ML estimates for materials that may not exist (not calculations)

| Crystal | Symmetry | Case | Theory | Remark | Result |
|---|---|---|---|---|---|
| C2 Cr1 Hf3 | P6_3/mmc, hexagonal | (0001) facet | ML-DFT (r2SCAN) | - | adsorption energy E_ads of F at the r2SCAN level -3.17 eV |
| Al3 N12 Na2 Rb1 Ti6 | P-3m1, trigonal | gadolinium incorporated on the sodium sublattice | ML-r2SCAN+rVV10 with HSE06 band edges | further charges may be stable; 4f levels left out | trap level E_t − E_v (+/0) 1.68 eV |
| Al1 N1 | P6_3mc, hexagonal | hafnium incorporated on the aluminum sublattice | ML-hybrid DFT (HSE06) | further charges may be stable | trap level E_t − E_v (+/0) 5.10 eV |
| Li1 Sc1 Se2 | R-3m, rhombohedral | Li/Sc site exchange, charge: 0 | ML-DFT (r2SCAN) | - | ΔE for site exchange of a nearby atom pair 1.15 eV |
| Sr2GdSbO6 | Pbcm | neutral O vacancy, O-rich | ML-DFT (r2SCAN) | - | defect formation energy 4.46 eV |
| cubic V3Sb(111)/rhombohedral KNdTe2(0001) interface | - | - | ML-r2SCAN+rVV10 with HSE06 band edges | this method failed a lab check; 4f levels left out | Schottky barrier height for electrons 0.43 eV |
| Au5 Sn1 Zn4 | P4/mmm, tetragonal | (201) facet | ML-RPBE | - | RPBE-calculated adsorption energy E_ads for OOH 3.66 eV |
| Ag1 Ga1 Te4 Zn2 | I-42m, tetragonal | Ag_{i} diffusion, ion charge: 1, path: the easiest | ML-r2SCAN on a learned potential's paths | - | migration barrier 0.22 eV |
| a-Hf-Mg-Y-O-N (cation ratio Hf:Mg:Y = 56:27:17, N/(N+O) = 0.5) | - | - | ML-r2SCAN+rVV10 | a learned potential made the glass | energy of formation -2.54 eV atom⁻¹ |
| bcc K(100) grown on fcc Au(100) | - | - | ML-r2SCAN+rVV10 | this method failed a lab check | work of interfacial separation 1.39 J m⁻² |
| As1 Co1 Li1 | P4/nmm, tetragonal | - | ML-DFT (r2SCAN) | without LO-TO splitting | highest optical phonon frequency at Γ 352 cm⁻¹ |
| a-TaTiSiOx (Ta:Ti:Si = 64:18:18) | - | - | ML-r2SCAN+rVV10 | a learned potential made the glass | E-modulus 88 GPa |
| Ge1 O8 Ti3 | P2/m, monoclinic | - | ML-DFT (r2SCAN) | - | static ε_r 125 |
| a-HfO2 with a crystalline Nb3TiN4 metal gate, with 4.5 interfacial O atoms per nm² | - | - | ML-DFT (r2SCAN) | a learned potential made the glass | unrelaxed W_sep 4.40 J m⁻² |
| junction between β-In0.25Ga1.75O3 and β-Al0.25In0.25Ga1.5O3, (−201) orientation, at the in-plane lattice constant of β-Al0.25Ga1.75O3 | - | - | an ML model of a dielectric-dependent hybrid + spin-orbit coupling | this method failed a lab check | conduction band step from β-In0.25Ga1.75O3 to β-Al0.25In0.25Ga1.5O3 0.16 eV |
| Ba3 O9 Te2 | P6_3/mmc, hexagonal | - | ML-DFT (r2SCAN) | - | static ε_r 14.8 |